Rough figures, taken from calculations and perturbed at random

Crystal; Space group; Case; Functional; Remark; Result
HfO2; Pca21; Mg_Hf-N_O complex; approximate HSE06; -; ε(+3/+2) referenced to the valence band edge 1.01 eV
monoclinic ZrO2; -; N at a site normally held by O in the first coordination shell of Ca occupying one Zr site; approximate HSE06; -; thermodynamic +3/+2 level above the valence band 1.53 eV
α-quartz SiO2; -; Al replacing a Si atom next to Hf replacing a Si atom; approximate HSE06; the host may rearrange around Al_Si–Hf_Si(+1); thermodynamic charge transition level (+1/0) from the valence band -0.44 eV
wurtzite GaN; -; Fe on Ga's site next to Si on Ga's site; approximate HSE06; -; transition level above valence band (+1/0) 1.76 eV